{"formula": "Ga2SeTe2", "sg": "I41md, no. 109", "case": "at 300 K", "xc": "ML-r2SCAN+rVV10", "lattice contribution to thermal conductivity in the isotopically pure limit [W/(m·K)]": 1.78}